Surrogate-model predictions

| Formula | Theory | Remark | Result |
|---|---|---|---|
| RhSi(110) (FeSi type)/Pd(001) interface | ML-estimated r2SCAN+rVV10 | this method has passed no lab check, and failed one on pairs that react | work of interfacial separation per unit area 3.84 J/m2 |
| P63/mmc Nd(0001) on R-3m RbLuS2(0001) | ML-estimated r2SCAN+rVV10 | this method failed a lab check: work of separation | interface separation energy 0.26 J/m2 |
| CuInTe2(110) [I-42d] with a LaGa2(0001) [P6/mmm] overlayer | ML-estimated r2SCAN+rVV10 | this method failed a lab check: work of separation | interface separation energy 1.82 J/m2 |
| Mo(110) [Im-3m] with a Sr(10-11) [P63/mmc] overlayer | ML-estimated r2SCAN+rVV10 | - | interface separation energy 1.98 J/m2 |
| Sc2C(01-11) [P-3m1] with a Ni5Ge3(100) [C2] overlayer | ML-estimated r2SCAN+rVV10 | - | interface separation energy 3.36 J/m2 |
| Fm-3m Ag(111) on I4/mmm Bi2O2Se(101) | ML-estimated r2SCAN+rVV10 | this method failed a lab check: work of separation | interface separation energy 0.68 J/m2 |
| CuGaSe2(110) [I-42d] with a Ni2B(211) [I4/mcm] overlayer | ML-estimated r2SCAN+rVV10 | this method failed a lab check: work of separation | interface separation energy 1.74 J/m2 |
| Ag2F(10-10) [P-3m1] with a CuAu(101) [P4/mmm] overlayer | ML-estimated r2SCAN+rVV10 | - | interface separation energy 1.57 J/m2 |
| GaAs(111)B [F-43m] with a BeTe(111)B [F-43m] overlayer | ML-estimated r2SCAN+rVV10 | - | interface separation energy 1.05 J/m2 |
| SrPd2(100) [Fd-3m] with a TaB(111) [Cmcm] overlayer | ML-estimated r2SCAN+rVV10 | - | interface separation energy 2.96 J/m2 |
| Ta(110) [Im-3m] with a Dy(10-10) [P63/mmc] overlayer | ML-estimated r2SCAN+rVV10 | - | interface separation energy 2.99 J/m2 |
| KAlF4(001) [P4/mbm] with a Mo3Ge(100) [Pm-3n] overlayer | ML-estimated r2SCAN+rVV10 | this method failed a lab check: work of separation | interface separation energy 0.47 J/m2 |
| ZrSi2(021) [Cmcm] with a LaH2(110) [Fm-3m] overlayer | ML-estimated r2SCAN+rVV10 | - | interface separation energy 1.6 J/m2 |
| HfO2(111) [Fm-3m] with a Co2B(110) [I4/mcm] overlayer | ML-estimated r2SCAN+rVV10 | this method failed a lab check: work of separation | interface separation energy 1.72 J/m2 |
| FePt(001) [P4/mmm] with a NdTe(100) [Fm-3m] overlayer | ML-estimated r2SCAN+rVV10 | - | interface separation energy 2.45 J/m2 |
| Co2B(101) [I4/mcm] with a Zn(0001) [P63/mmc] overlayer | ML-estimated r2SCAN+rVV10 | - | interface separation energy 3.13 J/m2 |
| AlGaN2(010) [Pmc21] [wurtzite (10-10)] with a K2Se(110) [Fm-3m] overlayer | ML-estimated r2SCAN+rVV10 | - | interface separation energy 0.97 J/m2 |
| DyCl3(001) [Cmcm] with a Pb2ZrTiO6(110) [I4mm] [perovskite (100)] overlayer | ML-estimated r2SCAN+rVV10 | - | interface separation energy 0.29 J/m2 |
| Cu2ZnSiTe4(110) [I-42m] with a PbS(110) [Fm-3m] overlayer | ML-estimated r2SCAN+rVV10 | - | interface separation energy 0.72 J/m2 |
| Al-terminated Ti3AlC2(0001) (312 MAX type)/CuAu(101) interface | ML-estimated r2SCAN+rVV10 | this method has passed no lab check, and failed one on pairs that react | work of interfacial separation per unit area 2.9 J/m2 |
| AgGaS2(101) [I-42d] with a HgIn(10-14) [R-3m] overlayer | ML-estimated r2SCAN+rVV10 | this method failed a lab check: work of separation | interface separation energy 0.92 J/m2 |
| Pm-3n Nb3Ge(111) on P6/mmm YGa2(11-20) | ML-estimated r2SCAN+rVV10 | - | interface separation energy 3.29 J/m2 |
| CuAlS2(101) [I-42d] with an Er2O2Se(0001) [P-3m1] overlayer | ML-estimated r2SCAN+rVV10 | - | interface separation energy 0.72 J/m2 |
| CaSO4(100) [Cmcm] with an YSF(0001) [P63/mmc] overlayer | ML-estimated r2SCAN+rVV10 | - | interface separation energy 0.67 J/m2 |